Estimates for ideal, clean interfaces

tetragonal Nb₃B₂ (100) with a P-Ti₃AlC (100) overlayer | estimated r2SCAN+rVV10 | work of separation: 4.5 J/m²